- Ca2Ag2Sc (C2/m): ML-r2SCAN imaginary part of the interband dielectric function at 1 eV 33.4
- Mg2Cr3Cu12Au4 (P-42m): ML-r2SCAN imaginary part of the interband dielectric function at 1 eV 46.0
- Ca7In3N2 (Cmmm): ML-r2SCAN imaginary part of the interband dielectric function at 1 eV 5.08
- Ni-Sc-Al compound Ni₄ScAl₃ (P1, triclinic): ML-r2SCAN imaginary part of the interband dielectric function at 1 eV 34.1
- Nb-Ru-Ir compound Nb₄Ru₃Ir (I4/mmm, tetragonal): ML-r2SCAN imaginary part of the interband dielectric function at 1 eV 28.6
- Pt-Ti-Mo compound PtTi₂Mo₃ (P4/mmm, tetragonal): ML-r2SCAN imaginary part of the interband dielectric function at 1 eV 60
- In₁₈ZnV₂Ti₂Y₄ (P-42m, tetragonal): ML-r2SCAN imaginary part of the interband dielectric function at 1 eV 41.1
- zirconium indium arsenide (Zr₁₀In₃As₃) (P-62m, hexagonal): ML-r2SCAN imaginary part of the interband dielectric function at 1 eV 29.4
- FeLa₃Si₃S₂ (F-43m, cubic): ML-r2SCAN imaginary part of the interband dielectric function at 1 eV 16.2
- Ca2LaZn2As2 (R-3m): ML-r2SCAN+rVV10 imaginary part of the interband dielectric function at 1 eV 11.8
- Sr-Au-Fe compound SrAu₃Fe₂ (Cmcm, orthorhombic): ML-r2SCAN imaginary part of the interband dielectric function at 1 eV 35.1
- Nb₃Al₃Sb₉Mo (I4mm, tetragonal): ML-r2SCAN imaginary part of the interband dielectric function at 1 eV 15.1
- Ni-Sn-Ir compound NiSn₂Ir (P4mm, tetragonal): ML-r2SCAN imaginary part of the interband dielectric function at 1 eV 33.1
- O₅GeTe₄ (I4/m, tetragonal): ML-r2SCAN+rVV10 imaginary part of the interband dielectric function at 1 eV 8.3
- CaLaMgSi₂Ag (Pnma, orthorhombic): ML-r2SCAN imaginary part of the interband dielectric function at 1 eV 13.9
- Sc6IrSr5 (Cmmm): ML-r2SCAN imaginary part of the interband dielectric function at 1 eV 27.2
- Pt₇Ga₆Mg₃YCa₃ (C2, monoclinic): ML-r2SCAN imaginary part of the interband dielectric function at 1 eV 39.2
- Ni-Sr compound Ni₄Sr (R-3m, rhombohedral): ML-r2SCAN imaginary part of the interband dielectric function at 1 eV 32.4
- yttrium antimonide (YSb) (Fm-3m, cubic): ML-r2SCAN imaginary part of the interband dielectric function at 1 eV 8.0
- La-Au-Zn-Ga compound LaAuZn₂Ga (I-4m2, tetragonal): ML-r2SCAN imaginary part of the interband dielectric function at 1 eV 31.8
- Ce-Pd-Sn compound CePd₂Sn₃ (Pbcm, orthorhombic): ML-r2SCAN imaginary part of the interband dielectric function at 1 eV 36.0
- La-Ru-Ag compound La₆RuAg₅ (Cmmm, orthorhombic): ML-r2SCAN imaginary part of the interband dielectric function at 1 eV 23.8
- Ba5YNb4Se2S12 (P-6): ML-r2SCAN+rVV10 imaginary part of the interband dielectric function at 1 eV 1.28
- Zn2Au3Ga9 (Immm): ML-r2SCAN imaginary part of the interband dielectric function at 1 eV 78